Machine-learning estimates, not calculations

{"formula": "C", "sg": "Fd-3m", "case": "Au on C's site next to Mg on C's site", "xc": "ML-HSE06", "remark": "shallow levels aren't counted", "position of the -2/-3 level above the VBM [eV]": 5.2}